Estimates, from a fitted model

For each compound: ML-estimated static dielectric constant; ML-estimated atomic volume [Å³]; ML-estimated highest phonon frequency [cm⁻¹]
In₂TaNaO₆ is 23 12.18 770
TaSnDyO₆ is 20 12.56 820
SrKF₃ is 6.9 18.83 340
CuDy₂S₄ is 14 21.4 350
Si11Bi6O31 is 9 13.70 1100
I41/amd Bi0.17Y0.83VO4 is 14 13.61 900
Fe₅TmNa₂Sb₂O₁₅ is 21 10.84 740
Ca4EuBi3O10 is 18 15.67 670